Machine-learning estimates, not calculations

We ran ML-HSE06 on the Nb–In complex (Nb_{Ga}–In_{Ga}) in zinc blende AsGa (No. 216) and found that its binding energy Eb (neutral defects, energy cost of separating the pair) is 0.06 eV.
We ran ML-estimated HSE06 on In on Sc's site next to Na on Sc's site in cubic Sc2O3 (Ia-3) and found that its binding energy Eb (In_{Sc}⁰ + Na_{Sc}⁰ → (In_{Sc}-Na_{Sc})⁰, energy cost of separating the pair) is 0.2 eV.
When interstitial Li next to interstitial Mn in HfZrO4 (Pc) (an ordered alloy) is calculated with estimated HSE06, the binding energy Eb (Liᵢ⁺¹ + Mnᵢ⁺¹ → (Liᵢ-Mnᵢ)⁺², energy cost of separating the pair) is 0.04 eV.
We ran ML-predicted HSE06 on the C–B complex (C_{O}–B_{Al}) in α-Al₂O₃ (No. 167) and found that its binding energy Eb (B_{Al}⁰ + C_{O}⁰ → (B_{Al}-C_{O})⁰, energy cost of separating the pair) is 1.29 eV.
We ran estimated HSE06 on Sb on Si's site next to interstitial Fe in alpha-quartz SiO2 (P3221) and found that its binding energy Eb (Sb_{Si}⁻¹ + Feᵢ⁰ → (Sb_{Si}-Feᵢ)⁻¹, energy cost of separating the pair) is 0.9 eV.
When the Cl–Cl complex (Clᵢ–Clᵢ) in ZB InP is calculated with surrogate HSE06, the binding energy Eb (Clᵢ⁺¹ + Clᵢ⁺¹ → (Clᵢ-Clᵢ)⁺², energy cost of separating the pair) is 0.33 eV.
When the Se–Al complex (Se_{O}–Al_{La}) in A-type La₂O₃ is calculated with ML-HSE06, the binding energy Eb (neutral defects, energy cost of separating the pair) is 1.02 eV.
We ran ML-HSE06 on the Sn–Cl complex (Sn_{Ga}–Cl_{N}) in wurtzite GaN and found that its binding energy Eb (Cl_{N}⁰ + Sn_{Ga}⁺¹ → (Cl_{N}-Sn_{Ga})⁺¹, energy cost of separating the pair) is 0.42 eV.
We ran ML-predicted HSE06 on the N–Ga complex (Nᵢ–Ga_{Zr}) in monoclinic O₂Zr and found that its binding energy Eb (Ga_{Zr}⁻¹ + Nᵢ⁺² → (Ga_{Zr}-Nᵢ)⁺¹, energy cost of separating the pair) is 1.46 eV.
We ran ML-estimated HSE06 on the Y–Se complex (Y_{Ge}–Se_{O}) in alpha-quartz GeO₂ (No. 152) and found that its binding energy Eb (Fermi level at the host's own trapped hole's level, energy cost of separating the pair) is 2.34 eV.
When Lu on Y's site next to interstitial F in cubic Y2O3 (Ia-3) is calculated with ML-estimated HSE06, the binding energy Eb (neutral defects, energy cost of separating the pair) is 0.08 eV.
When interstitial Li next to interstitial vanadium (V, which isn't a vacancy) in diamond cubic Si (Fd-3m) is calculated with estimated HSE06, the binding energy Eb (Liᵢ⁺¹ + vanadiumᵢ⁺¹ → (Liᵢ-vanadiumᵢ)⁺², energy cost of separating the pair) is -0.05 eV.
We ran ML-predicted HSE06 on the In–C complex (In_{Zn}–C_{Zn}) in TeZn (No. 216) and found that its binding energy Eb (C_{Zn}⁻² + In_{Zn}⁺¹ → (C_{Zn}-In_{Zn})⁻¹, energy cost of separating the pair) is 0.86 eV.
We ran ML-predicted HSE06 on the Lu–Al complex (Lu_{Hf}–Al_{Hf}) in baddeleyite-type HfO₂ and found that its binding energy Eb (Fermi level at the host's own trapped hole's level, energy cost of separating the pair) is 1.02 eV.
We ran ML-estimated HSE06 on Fe on Si's site next to Y on Si's site in β-Si3N4 (P63/m) and found that its binding energy Eb (Fe_{Si}⁰ + Y_{Si}⁰ → (Fe_{Si}-Y_{Si})⁰, energy cost of separating the pair) is 0.72 eV.
When the Ni–Cr complex (Niᵢ–Crᵢ) in Ge-I is calculated with estimated HSE06, the binding energy Eb (Crᵢ⁺² + Niᵢ⁰ → (Crᵢ-Niᵢ)⁺², energy cost of separating the pair) is 0.17 eV.
When the Y–N complex (Y_{Ga}–N_{O}) in beta-Ga₂O₃ (No. 12) is calculated with ML-estimated HSE06, the binding energy Eb (N_{O}⁰ + Y_{Ga}⁰ → (N_{O}-Y_{Ga})⁰, energy cost of separating the pair) is -0.44 eV.
We ran ML-predicted HSE06 on Ta on Ti's site next to interstitial N in rutile TiO2 (P42/mnm) and found that its binding energy Eb (Ta_{Ti}⁺¹ + Nᵢ⁺³ → (Ta_{Ti}-Nᵢ)⁺⁴, energy cost of separating the pair) is 0.05 eV.
When the H–Be complex (Hᵢ–Be_{C}) in 4H-CSi is calculated with ML-estimated HSE06, the binding energy Eb (neutral defects, energy cost of separating the pair) is 3.62 eV.
We ran ML-HSE06 on the S–Ca complex (S_{Sb}–Ca_{Ga}) in GaSb-I and found that its binding energy Eb (neutral defects, energy cost of separating the pair) is 1.7 eV.
When Ba on Zn's site next to Ge on Zn's site in InGaZnO4 (P2/m) (an ordered alloy) is calculated with ML-predicted HSE06, the binding energy Eb (Ba_{Zn}⁰ + Ge_{Zn}⁺² → (Ba_{Zn}-Ge_{Zn})⁺², energy cost of separating the pair) is 0.15 eV.
We ran ML-predicted HSE06 on the Mg–C complex (Mg_{Be}–C_{O}) in α-BeO and found that its binding energy Eb (C_{O}⁺¹ + Mg_{Be}⁰ → (C_{O}-Mg_{Be})⁺¹, energy cost of separating the pair) is 0.81 eV.
When the Sn–F complex (Sn_{Al}–F_{O}) in rhombohedral perovskite AlLaO₃ is calculated with estimated HSE06, the binding energy Eb (F_{O}⁺¹ + Sn_{Al}⁺¹ → (F_{O}-Sn_{Al})⁺², energy cost of separating the pair) is -0.2 eV.
We ran estimated HSE06 on the H–N complex (Hᵢ–N_{O}) in rutile O₂Sn and found that its binding energy Eb (N_{O}⁰ + Hᵢ⁺¹ → (N_{O}-Hᵢ)⁺¹, energy cost of separating the pair) is 0.11 eV.
When the S–Ge complex (S_{As}–Ge_{Ga}) in CuAu-type As₂GaIn (atomically ordered alloy) is calculated with ML-predicted HSE06, the binding energy Eb (Fermi energy at the conduction band edge, energy cost of separating the pair) is -0.11 eV.
We ran ML-estimated HSE06 on Fe on Si's site next to interstitial C in Si2N2O (Cmc21) and found that its binding energy Eb (Fe_{Si}⁻² + Cᵢ⁻² → (Fe_{Si}-Cᵢ)⁻⁴, energy cost of separating the pair) is -1.55 eV.
We ran estimated HSE06 on the vacancy–Y complex (Va_{O}–Y_{Hf}) in hafnon (HfO₄Si) and found that its binding energy Eb (Y_{Hf}⁻¹ + Va_{O}⁻² → (Y_{Hf}-Va_{O})⁻³, energy cost of separating the pair) is -0.62 eV.
We ran estimated HSE06 on the K–La complex (Kᵢ–La_{Al}) in wurtzite AlN (No. 186) and found that its binding energy Eb (La_{Al}⁰ + Kᵢ⁻¹ → (La_{Al}-Kᵢ)⁻¹, energy cost of separating the pair) is 0.59 eV.
We ran ML-HSE06 on the Ti–Mo complex (Ti_{In}–Mo_{In}) in cubic In₂O₃ and found that its binding energy Eb (Mo_{In}⁺¹ + Ti_{In}⁺¹ → (Mo_{In}-Ti_{In})⁺², energy cost of separating the pair) is -0.29 eV.
When the W–P complex (W_{Ca}–P_{F}) in CaF₂ (No. 225) is calculated with surrogate HSE06, the binding energy Eb (P_{F}⁻¹ + W_{Ca}⁺¹ → (P_{F}-W_{Ca})⁰, energy cost of separating the pair) is 3.7 eV.
We ran surrogate HSE06 on the B–Ag complex (B_{Ge}–Ag_{Si}) in zinc blende GeSi (atomically ordered alloy) and found that its binding energy Eb (Ag_{Si}⁺¹ + B_{Ge}⁻¹ → (Ag_{Si}-B_{Ge})⁰, energy cost of separating the pair) is 0.57 eV.
We ran surrogate HSE06 on the O–Co complex (O_{C}–Co_{C}) in cubic diamond (C) and found that its binding energy Eb (Co_{C}⁻¹ + O_{C}⁻¹ → (Co_{C}-O_{C})⁻², energy cost of separating the pair) is 3.8 eV.